Machine-learning estimates for real and hypothetical materials (not first-principles results).

When an amorphous SiO2/HfO2 gate stack with 75% Mg–25% Ta oxide dipole layer is calculated with ML-DFT-r2SCAN (remark: a learned potential made the glass; this method failed a lab check; the HfO2 is largely crystalline), the change in threshold voltage is -0.256 V. When an amorphous SiO2/HfO2 gate stack with 75% Tl–25% Nb oxide dipole layer is calculated with ML-DFT-r2SCAN (remark: a learned potential made the glass; this method failed a lab check; the HfO2 is largely crystalline), the change in threshold voltage is -0.978 V. When an amorphous SiO2/HfO2 gate stack with 50% Ca–50% Tc oxide dipole layer is calculated with ML-DFT-r2SCAN (remark: a learned potential made the glass; this method failed a lab check; the HfO2 is largely crystalline), the change in threshold voltage is -0.570 V. We ran ML-DFT-r2SCAN on amorphous SiO2/HfO2 with an oxide layer of 50% Lu and 50% Sn (remark: a learned potential made the glass; this method failed a lab check; the HfO2 is largely crystalline) and found that its change in threshold voltage is -0.131 V.